Estimates, from a fitted model

ML-estimated thermal conductivity [W/mK]:
HfCd2In4Se8S2: 1.0
SrB2H4O6: 1.7
KSbSCl2: 0.76
AgEuTeO: 1.2
BaMoON2: 3.5
SbOsO: 10
Li2CaZn2AgSb3: 1.3
ErEuO3: 4.1
Si3Bi4S12: 0.9
BaTa2Se6: 1.1
Pr2Hf2S7: 1.0
Sc1.84Si2Bi0.16O7: 6.0
BaVBCl10 (Pnma): 0.72
K2S1.6Te0.4P: 0.9
orthorhombic As0.9P0.1 (Cmce, #64): 3.9
Be5Al2Sb6: 11
tetragonal BaP2Ir1.98Ru0.02 (I4/mmm, #139): 16
SnSe4: 1.4
HfSbRu: 10
NbOsSn: 8
Ta2AgBr11: 0.51
Hf2Mn6Si4Se13: 1.1
cubic CrSbPd (F-43m, #216): 11
Mg2BeGeP4: 6.5
NaAs4BrN0.3O5.7: 1.8
Cr2Te5: 3.0
La2Dy2Tm2Si6O21: 2.3
Ge0.93Sn0.07S: 1.2
Fe4BP12: 11
orthorhombic FeCeO (Pbca, #61): 3.4
monoclinic ZrS2O6 (P2_1/c, #14): 3.5
SrCe2S4: 1.3